# A fitted model's guesses for materials that may not exist (not simulated directly)

C4H8O2S2 (space group P21/c, monoclinic) was studied in ML-DFT (r2SCAN), where its mean linear thermal expansion at 300 K equals 27.8 ppm/K.
Within ML-r2SCAN+rVV10 with HSE06 band edges, the trigonal SrMg2Sb2(10-11)/cubic PbS(100) heterointerface, coincidence cell 3 is found to have a valence offset (film less substrate) of 0.43 eV.
Within an ML model of a learned potential, non-crystalline Ga20Te80 is found to have a density of 5.48 g/cm³.
Within ML-r2SCAN+rVV10, non-crystalline 78.8HfO2–21.2Y2O3 (mol%) (remark: a learned potential made the glass) is found to have a Young's modulus of 136 GPa.
the rhombohedral KErTe2(10-11)/trigonal La2O2S(0001) heterointerface was studied in ML-r2SCAN+rVV10 with HSE06 band edges (remark: 4f levels left out), where its valence offset (film less substrate) equals 1.46 eV.
Within ML-HSE06, on the structure from r2SCAN+U, SnNb4MnO12 (space group P21/m, monoclinic) is found to have an electronic permittivity of 5.24.
Mn14Ag3Sn3Pd3Au4 (space group F-43m) was studied in ML-r2SCAN, quasi-harmonic to first order, where its mean linear thermal expansion at 300 K by r2SCAN equals 16.6 10⁻⁶/K.
amorphous Sn35Se56S9 was studied in ML-r2SCAN+rVV10 (remark: a learned potential made the glass), where its Young's modulus equals 25.0 GPa.
Within an ML model of the study of adsorption in HSE06 (starting from r2SCAN's structures), the (100) face of SnIn3Ti2Y4La2N3 (space group P-1, triclinic) is found to have an adsorption energy of CO by HSE06 of -2.00 eV.
Within ML-RPBE, the (100) face of PtZr3Sb7 (space group Pnma, orthorhombic) is found to have an adsorption energy of CO by RPBE of -0.97 eV.
Ag3Al4Y8LiS20 (space group Cmc21, orthorhombic) was studied in ML-DFT (r2SCAN), where its hole mass equals 2.40 m_e.
The (100) surface of ScPtIn2 (space group Cmcm) was studied in ML-DFT (r2SCAN), where its work function equals 4.24 eV.